Machine-learning estimates, not calculations

Pm-3m FeNi3(100) on C2/m Ni3Sn4(100)
functional: ML-predicted r²SCAN+rVV10
work of separation: 3.42 J/m²

orthorhombic PdSi(111)/cubic Nb(100)
functional: ML-predicted r²SCAN+rVV10
work of separation: 4.5 J/m²

orthorhombic Fe3Al2Si4(001)/hexagonal TaB2(0001)
functional: ML-predicted r²SCAN+rVV10
work of separation: 4.54 J/m²

hexagonal Nb4AlC3(0001)/cubic Sc3InN(110)
functional: ML-predicted r²SCAN+rVV10
work of separation: 2.19 J/m²

Fm-3m TbTe(100) on Cmc21 WP2(021)
functional: ML-predicted r²SCAN+rVV10
work of separation: 1.61 J/m²

cubic MgPd(100)/hexagonal Mg(0001)
functional: ML-predicted r²SCAN+rVV10
work of separation: 2.9 J/m²

cubic ScSe(100)/monoclinic TaAs2(10-1)
functional: ML-predicted r²SCAN+rVV10
work of separation: 1.4 J/m²

cubic NdHg(111)/rhombohedral InSe(0001)
functional: ML-predicted r²SCAN+rVV10
remark: this method failed a lab check: work of separation
work of separation: 1.42 J/m²

rhombohedral Ba3As2O8(0001)/orthorhombic K2SO4(100)
functional: ML-predicted r²SCAN+rVV10
work of separation: 0.73 J/m²

Fm-3m LuN(100) on Pca21 ZrO2(100)
functional: ML-predicted r²SCAN+rVV10
work of separation: 1.61 J/m²

Ta(110) on TaB(111) (CrB structure)
functional: ML-predicted r²SCAN+rVV10
remark: this method has passed no lab check, and failed one on pairs that react
work of separation: 5.17 J/m²

tetragonal Mo2N(001)/cubic RuAl(100)
functional: ML-predicted r²SCAN+rVV10
work of separation: 6.05 J/m²

tetragonal Mo5Si3(100)/cubic Al(111)
functional: ML-predicted r²SCAN+rVV10
work of separation: 3.79 J/m²

trigonal TiTe2(0001)/orthorhombic Pt2Ge3(001)
functional: ML-predicted r²SCAN+rVV10
work of separation: 0.71 J/m²

cubic Co(111)/cubic Mo3Ge(100)
functional: ML-predicted r²SCAN+rVV10
work of separation: 4.12 J/m²

hexagonal VB2(10-12)/orthorhombic TiGe2(010)
functional: ML-predicted r²SCAN+rVV10
work of separation: 3.12 J/m²

Im-3m W(100) on R-3m Ti8C5(01-12)
functional: ML-predicted r²SCAN+rVV10
work of separation: 6.25 J/m²

orthorhombic IrGe(011)/orthorhombic BaGeO3(001)
functional: ML-predicted r²SCAN+rVV10
remark: this method failed a lab check: work of separation
work of separation: 1.05 J/m²

hexagonal Ti2GaC(0001)/cubic YRh2(111)
functional: ML-predicted r²SCAN+rVV10
work of separation: 3.65 J/m²

cubic HgF2(110)/tetragonal Rb2HgO2(001)
functional: ML-predicted r²SCAN+rVV10
work of separation: 0.53 J/m²

orthorhombic Mg2PN3(100)/rhombohedral Ba3P2O8(0001)
functional: ML-predicted r²SCAN+rVV10
work of separation: 0.75 J/m²

Fddd TiSi2(111) on P21/m HfS3(001)
functional: ML-predicted r²SCAN+rVV10
remark: this method failed a lab check: work of separation
work of separation: 0.39 J/m²

cubic AlAs(110)/rhombohedral CaSnO3(01-12)
functional: ML-predicted r²SCAN+rVV10
work of separation: 1.64 J/m²

trigonal PdTe2(0001)/cubic Al(100)
functional: ML-predicted r²SCAN+rVV10
work of separation: 1.09 J/m²

rhombohedral Bi3Se4(0001)/orthorhombic BaSiO3(001)
functional: ML-predicted r²SCAN+rVV10
remark: this method failed a lab check: work of separation
work of separation: 0.23 J/m²

Ce(111)/TaN-ended Ta2N(10−11) interface
functional: ML-predicted r²SCAN+rVV10
remark: this method has passed no lab check, and failed one on pairs that react
work of separation: 3.08 J/m²

cubic TiNiSn(100)/orthorhombic PbZrO3(001)
functional: ML-predicted r²SCAN+rVV10
work of separation: 1.63 J/m²

cubic TaN(100)/monoclinic Nb6C5(11-1)
functional: ML-predicted r²SCAN+rVV10
work of separation: 3.44 J/m²

orthorhombic NiSi(001)/orthorhombic BaBr2(001)
functional: ML-predicted r²SCAN+rVV10
remark: this method failed a lab check: work of separation
work of separation: 0.53 J/m²

monoclinic Ni3Sn4(20-1)/tetragonal MnPd(110)
functional: ML-predicted r²SCAN+rVV10
work of separation: 2.76 J/m²